These calculated values have been blurred a little, so none is exact

monoclinic HfO2 in P21/c, Nb on Hf's site next to Sc on Hf's site
functional: approximate hybrid DFT (HSE06)
association energy for Nb_Hf• + Sc_Hf′ -> (Nb_Hf-Sc_Hf)× (> 0 is attractive): -0.51 eV

InGaZnO₄ (indium gallium zinc oxide) in P2/m, No. 10, defect pair of an Al dopant on a Ga site and a N dopant on an O site (Al_Ga–N_O), atomically ordered alloy
functional: approximate hybrid DFT (HSE06)
association energy for Al_Ga× + N_O′ -> (Al_Ga-N_O)′ (> 0 is attractive): -0.12 eV

α-Al2O3 in R-3c, Ca on Al's site next to Hf on Al's site
functional: approximate hybrid DFT (HSE06)
association energy for neutral defects (> 0 is attractive): 6.59 eV

anatase (O₂Ti), defect pair of an Y dopant on a Ti site and an Y dopant on a Ti site (Y_Ti–Y_Ti)
functional: approximate hybrid DFT (HSE06)
remark: the host may rearrange around Y_Ti–Y_Ti(+2); the host may rearrange around Y_Ti(+1)
association energy for Y_Ti• + Y_Ti• -> (Y_Ti-Y_Ti)•• (> 0 is attractive): 0.31 eV

β-N₄Si₃ in P6₃/m, No. 176, defect pair of a Mg dopant on a Si site and an interstitial O atom (Mg_Si–Oᵢ)
functional: approximate hybrid DFT (HSE06)
remark: Mg_Si–O_i can rearrange into a lower defect
association energy for Mg_Si′ + Oᵢ× -> (Mg_Si-Oᵢ)′ (> 0 is attractive): 1.44 eV

rhombohedral perovskite AlLaO₃, defect pair of a N dopant on an O site and an interstitial H atom (N_O–Hᵢ)
functional: approximate hybrid DFT (HSE06)
association energy for N_O••• + Hᵢ• -> (N_O-Hᵢ)•••• (> 0 is attractive): -0.43 eV

4H-CSi, defect pair of a B dopant on a C site and a Cl dopant on a C site (B_C–Cl_C)
functional: approximate hybrid DFT (HSE06)
association energy for neutral defects (> 0 is attractive): 2.64 eV

MgO in Fm-3m, Ga on Mg's site next to N on O's site
functional: approximate hybrid DFT (HSE06)
association energy for Ga_Mg• + N_O• -> (Ga_Mg-N_O)•• (> 0 is attractive): -0.22 eV

antiferrodistortive O₃SrTi, defect pair of a Na dopant on a Sr site and a Nb dopant on a Ti site (Na_Sr–Nb_Ti)
functional: approximate hybrid DFT (HSE06)
remark: sensitive to the host's soft mode; the perfect host can distort, which the reference lacks
association energy for Na_Sr′ + Nb_Ti• -> (Na_Sr-Nb_Ti)× (> 0 is attractive): -0.08 eV

zincblende SZn in F-43m, No. 216, defect pair of an Ag dopant on a Zn site and a Cl dopant on a S site (Ag_Zn–Cl_S)
functional: approximate hybrid DFT (HSE06)
association energy for Ag_Zn′ + Cl_S• -> (Ag_Zn-Cl_S)× (> 0 is attractive): 1.24 eV

HfO₄Si in I4₁/amd, No. 141, defect pair of antisite Si on the Hf sublattice and an Y dopant on a Hf site (Si_Hf–Y_Hf)
functional: approximate hybrid DFT (HSE06)
association energy for Si_Hf• + Y_Hf′ -> (Si_Hf-Y_Hf)× (> 0 is attractive): 0.52 eV

HfZrO4 in Pc, Al on Hf's site next to Al on Hf's site, an ordered alloy
functional: approximate hybrid DFT (HSE06)
association energy for Al_Hf′ + Al_Hf′ -> (Al_Hf-Al_Hf)′′ (> 0 is attractive): 0.06 eV

β-Ga2O3 in C2/m, F on O's site next to interstitial O
functional: approximate hybrid DFT (HSE06)
remark: the host may rearrange around F_O–O_i(+1)
association energy for F_O• + Oᵢ× -> (F_O-Oᵢ)• (> 0 is attractive): -0.51 eV

GaN (gallium nitride), defect pair of a Si dopant on a Ga site and a Si dopant on a Ga site (Si_Ga–Si_Ga)
functional: approximate hybrid DFT (HSE06)
association energy for neutral defects (> 0 is attractive): -0.12 eV

wurtzite AlN in P63mc, interstitial H next to interstitial H
functional: approximate hybrid DFT (HSE06)
association energy for Hᵢ′ + Hᵢ′ -> (Hᵢ-Hᵢ)′′ (> 0 is attractive): -0.48 eV

bixbyite In2O3 in Ia-3, Ga on In's site next to Hf on In's site
functional: approximate hybrid DFT (HSE06)
association energy for Fermi energy at the conduction band edge (> 0 is attractive): -0.01 eV

zinc-blende InP in F-43m, S on P's site next to a vacancy of In
functional: approximate hybrid DFT (HSE06)
remark: S_P–v_In can rearrange into a lower defect; v_In can rearrange into a lower defect
association energy for S_P• + V_In′′′ -> (S_P-V_In)′′ (> 0 is attractive): 1.58 eV

rutile GeO2 in P42/mnm, F on O's site next to a vacancy of O
functional: approximate hybrid DFT (HSE06)
association energy for F_O• + V_O× + e⁻ -> (F_O-V_O)× (> 0 is attractive): 0.46 eV

2H-MoS₂, defect pair of a Cl dopant on a S site and a N dopant on a S site (Cl_S–N_S)
functional: approximate hybrid DFT (HSE06)
association energy for Fermi energy at the conduction band edge (> 0 is attractive): 0.11 eV

hexagonal La2O3 in P-3m1, Y on La's site next to a vacancy of La
functional: approximate hybrid DFT (HSE06)
remark: the host may rearrange around Y_La–v_La(-1); the host may rearrange around v_La(-1)
association energy for Y_La× + V_La′ -> (Y_La-V_La)′ (> 0 is attractive): 0.35 eV

GaAs (gallium arsenide), defect pair of a B dopant on a Ga site and an interstitial Li atom (B_Ga–Liᵢ)
functional: approximate hybrid DFT (HSE06)
association energy for Fermi energy at the conduction band edge (> 0 is attractive): -0.27 eV

Si, defect pair of a substitutional Te dopant and an interstitial O atom (Te_Si–Oᵢ)
functional: approximate hybrid DFT (HSE06)
association energy for Te_Si•• + Oᵢ× -> (Te_Si-Oᵢ)•• (> 0 is attractive): 0.18 eV

monoclinic ZrO2 in P21/c, Si on Zr's site next to Ti on Zr's site
functional: approximate hybrid DFT (HSE06)
association energy for neutral defects (> 0 is attractive): 0.13 eV

2H-S₂W, defect pair of a Re dopant on a W site and an interstitial H atom (Re_W–Hᵢ)
functional: approximate hybrid DFT (HSE06)
remark: the donor level of Re_W is probably too deep
association energy for Fermi energy at mid-gap (> 0 is attractive): 0.57 eV

sinoite (N₂OSi₂), defect pair of a B dopant on a Si site and an O monovacancy (B_Si–V_O)
functional: approximate hybrid DFT (HSE06)
association energy for B_Si′ + V_O× -> (B_Si-V_O)′ (> 0 is attractive): 0.18 eV

rutile O₂Sn in P4₂/mnm, No. 136, defect pair of a Ta dopant on a Sn site and an O monovacancy (Ta_Sn–V_O)
functional: approximate hybrid DFT (HSE06)
association energy for neutral defects (> 0 is attractive): -0.44 eV

ZnSe (zinc selenide), defect pair of a Se monovacancy and an interstitial H atom (V_Se–Hᵢ)
functional: approximate hybrid DFT (HSE06)
association energy for neutral defects (> 0 is attractive): 1.72 eV

cubic Sc2O3 in Ia-3, F on O's site next to N on O's site
functional: approximate hybrid DFT (HSE06)
association energy for F_O• + N_O× -> (F_O-N_O)• (> 0 is attractive): -0.05 eV